Estimates, from a fitted model

Columns: ML-estimated total thermal conductivity [W m⁻¹ K⁻¹]; ML-estimated melting point T_m [K]; ML-estimated volume per atom [Å³]; ML-estimated Debye θ [K]; ML-estimated formation enthalpy [eV/atom]
BaCr<sub>2</sub>S<sub>4</sub>, 1.80, 1700, 20.7, 300, -1.4
LiBTe<sub>2</sub>, 5.9, 970, 23.1, 220, -0.34
ordered Ge<sub>0.75</sub>Si<sub>0.25</sub>Mg<sub>2</sub> (Fm-3m, cubic), 3.80, 1300, 21.6, 500, -0.33
SmSCl, 1.36, 1400, 23.9, 260, -2.5
SmSb0.6Te1.4, 8.6, 1700, 29.8, 220, -1.4
Ag2SI6, 0.453, 550, 35.1, 110, -0.09
Rb<sub>4</sub>PbCl<sub>6</sub>, 0.473, 840, 33.9, 150, -1.9
CaKTeO<sub>7</sub>, 1.67, 1000, 15.32, 330, -1.4
CO<sub>3</sub>Ru, 11.3, 1200, 9.81, 510, -1.2
SrCdSiSe<sub>4</sub>, 0.78, 1300, 26.9, 210, -1.1
MgV2Se6, 2.04, 1200, 21.1, 210, -0.8
Ag<sub>3</sub>Ir<sub>2</sub>F<sub>9</sub>, 1.05, 800, 13.69, 180, -1.4
V2PdSe6, 4.67, 1200, 20.4, 190, -0.61
YNiAsBi, 10.6, 1400, 20.9, 230, -0.80
LiGa0.3In0.7Te2, 2.34, 940, 31.0, 180, -0.70
GdRhS<sub>3</sub>, 2.73, 1600, 18.46, 320, -1.4
Si<sub>3</sub>S<sub>0.06</sub>N<sub>3.65</sub>O<sub>0.22</sub>, 31.6, 2200, 11.28, 910, -1.3
NiLaS, 7.6, 1700, 19.88, 290, -1.4
LaAl<sub>1.1</sub>Si<sub>0.9</sub>, 3.71, 1900, 22.6, 460, -0.68
N3Ni3Mn4, 12.6, 1400, 10.63, 440, -0.31
Cs<sub>0.03</sub>Rb<sub>0.97</sub>I, 1.74, 900, 49.5, 110, -1.7
Cu<sub>3</sub>NbS<sub>3.75</sub>Se<sub>0.25</sub>, 3.34, 1400, 20.4, 290, -0.71
Bi<sub>4</sub>PbSe<sub>3</sub>, 0.71, 870, 30.4, 150, -0.28
Ba3Nb6Ge4O26, 2.10, 1700, 14.21, 420, -2.7
ZnP, 3.11, 1200, 17.48, 380, -0.30
Eu<sub>3</sub>SbP, 1.40, 1700, 31.5, 210, -1.4
Nb2PdS6, 13.0, 1400, 18.96, 270, -0.9
Ag<sub>3</sub>Bi<sub>17</sub>S<sub>2</sub>O<sub>25</sub>, 0.94, 1000, 17.28, 200, -1.1
YbSiTe, 2.33, 1600, 25.8, 220, -1.0
Sm<sub>2</sub>Hf<sub>2</sub>O<sub>7</sub>, 1.96, 2600, 13.51, 460, -3.8
Ba<sub>2</sub>Ga<sub>2</sub>GeO<sub>7</sub>, 2.30, 1800, 15.81, 370, -2.6
Mg<sub>2</sub>Ge<sub>0.88</sub>Si<sub>0.12</sub>, 4.12, 1300, 21.7, 490, -0.34